Surrogate-model predictions

Fm3̄m rubidium bromide (100) on I4₁/amd lutetium orthovanadate (110) by surrogate r²SCAN+rVV10 => separation work 0.2 J m⁻²
Fm3̄m scandium antimonide (100) on I4/m Ti₅Te₄(110) by surrogate r²SCAN+rVV10 => separation work 0.6 J m⁻²
P3̄m1 SrMg₂Sb₂(0001) on R3̄m MgB₉N(0001) by surrogate r²SCAN+rVV10 => separation work 1 J m⁻²
Pm3̄n niobium-germanium(111) on R3̄m Pt₃Te₄(0001) by surrogate r²SCAN+rVV10 => separation work 2.4 J m⁻²
Fm3̄m gold(110) on P6₃/mmc osmium(0001) by surrogate r²SCAN+rVV10 => separation work 3.3 J m⁻²
Fm-3m Ni(110) on I4/m Ti5Te4(100) by surrogate r²SCAN+rVV10 => separation work 2 J m⁻²
Pnma germanium selenide (100) on Fm3̄m lutetium nitride (100) by surrogate r²SCAN+rVV10 => separation work 0.7 J m⁻²
Imma nickel ferrite (100) [spinel (110)] on Immm RbO(001) by surrogate r²SCAN+rVV10 => separation work 0.7 J m⁻²
Pm3̄n Nb₃Te(111) on Im3̄m molybdenum(110) by surrogate r²SCAN+rVV10 => separation work 4 J m⁻²
Fm3̄m rhodium(100) on P1̄ HZO(101) [baddeleyite (-101)] by surrogate r²SCAN+rVV10 (remark: this method failed a lab check: work of separation) => separation work 1.6 J m⁻²
Fd-3m MgCu2(100) on P42/mnm MoO2(001) by surrogate r²SCAN+rVV10 => separation work 2.2 J m⁻²
Pm3̄m Sc₃InN(100) on I4̄ trinickel phosphide (110) by surrogate r²SCAN+rVV10 => separation work 3.1 J m⁻²